Properties predicted by machine learning for real and hypothetical materials (not first-principles results).

ML-HSE06 run on MgW2O6 (P21/c) (remark: without LO-TO splitting) finished: ω_max(Γ) = 884 cm^-1
ML-r²SCAN run on Ba2GaSi3 (Fmmm) finished: estimated energy band gap = 0.00 eV
ML-HSE06 run on Y2O(TeO3)2 (P42/ncm) finished: high-frequency dielectric constant = 4.22
ML-r²SCAN run on La40Zn2Co9Ni6Ru3 (P-3m1) finished: free-carrier plasma frequency = 1.94 eV
ML-r2SCAN+U run on AlMo(PO4)3 (R-3) finished: bulk modulus B = 66 GPa
ML-HSE06 run on CdAs2 (Pna21), (100) surface, from the bulk band edges finished: IP = 4.90 eV
ML-r2SCAN+rVV10 run on 52.9Ta2O5–34.7SiO2–12.4Al2O3 glass (mol%) (remark: a learned potential made the glass) finished: energy of formation from the elements = -3.02 eV per atom
ML-r2SCAN+rVV10 with HSE06 band edges run on Mg (0001) in contact with Ga2O3 (01−12) (corundum type) finished: Schottky barrier Φn = 0.32 eV
ML-r²SCAN run on Ca2NiSi (R3m) finished: bulk modulus B = 31.9 GPa
ML-HSE06 run on (001)-oriented AgCrF4 surface (P21/c), from the bulk band edges finished: IP = 7.13 eV
ML-r²SCAN run on film of Re3Ir on Al2O3 (remark: a learned potential made the glass) finished: unrelaxed Wad = 1.96 J m⁻²
ML-r2SCAN+rVV10 run on cubic SrTiO3 (100) on spinel ZnRh2O4 (100) (remark: this method failed a lab check) finished: ideal work of separation = 2.20 J m⁻²
ML-r²SCAN run on CaPbTeO6 (R3m) finished: static dielectric constant ε0 = 11.2
ML-r²SCAN run on BaMnP2S8 (P-3) finished: hole effective mass mh* = 1.15 m_0
ML-r2SCAN+rVV10 run on P6/mmm MgB2(10-11) on P4/nmm ZrSiS(001) (remark: this method failed a lab check) finished: ideal work of separation = 1.02 J m⁻²
ML-r²SCAN run on Ga7Fe12Pd14Pt3 (Pm) finished: free-carrier plasma frequency = 4.01 eV